Estimates, from a fitted model

Columns: ML-estimated Debye θ [K]; ML-estimated formation enthalpy per atom [eV/atom]
Ir₀.₄Mo₀.₆, 400, -0.19
SnCa₂SrSe₄, 260, -1.76
Na₂CsS₂, 230, -1.22
ErBr, 180, -1.52
SmPCS₂, 260, -1.00
HfAsPd₂, 200, -0.85
SnAgSr₂, 210, -0.54
RhEuLa₃Li₃O₉, 400, -2.92
V₃Rb₂As₃, 220, -0.53
TaAlRu, 350, -0.52
CuSr₂As₂C₂O₂, 250, -1.10
SmO₂S, 340, -2.82
Ga₁₇ZnSc₃, 310, -0.32
Ca₂.₈₄Ni₁₁.₁₆As₇, 340, -0.56
Hf0.76Ta0.24, 150, -0.05